Surrogate-model predictions

Compound; Functional; Remark; Work of interfacial separation [J/m2]
I41md NbP(101) on Pmmn CuTe(001); estimated r²SCAN+rVV10; -; 0.8
R-3m Y2C(0001) on Pm-3m Sc3InN(110); estimated r²SCAN+rVV10; -; 1.47
film of Fm3̄m Cu(110) on P4/nmm BiOF(001); estimated r²SCAN+rVV10; this method failed a lab check: work of separation; 0.96
film of R3̄m PtTe(0001) on Pm3̄m YPd₃(100); estimated r²SCAN+rVV10; -; 1.91
film of P3̄m1 HfTe₂(0001) on P4mm PbTiO₃(100); estimated r²SCAN+rVV10; this method failed a lab check: work of separation; 0.37
film of Pm3̄m BaSnO₃(110) on Ima2 Ba₂In₂O₅(100); estimated r²SCAN+rVV10; -; 2.32
film of P4₂/mnm RuO₂(110) on Pbam Y₄C₅(110); estimated r²SCAN+rVV10; -; 3.19
film of P6₃/m Nb₃Te₄(101̄0) on Fm3̄m RbI(110); estimated r²SCAN+rVV10; this method failed a lab check: work of separation; 0.46